CaSnN3O9 (space group P-1)
functional: ML-r²SCAN+rVV10
CBM effective mass: 8 m₀

FeGa₂Ge (space group Cmc2₁)
functional: ML-r²SCAN
bulk modulus K: 88 GPa

YMgZn (space group P4/nmm), (001) surface
functional: an ML model of the study of adsorption in HSE06 (starting from r²SCAN's structures)
HSE06 adsorption energy of H: -0.6 eV

ordered RbCrRh₂Se₀.₅S₄.₅ (space group P3m1)
functional: ML-HSE06
estimated bandgap: 1.8 eV